## KSrYBr6 [P-31c, no. 163]
ML-r²SCAN+rVV10 results
m* of holes parallel to the (001) plane: 9.6 m0

## Ho8P3Se4 [C2/m, no. 12]
ML-r2SCAN results
interband imaginary permittivity ε″ at 5 eV: 7.37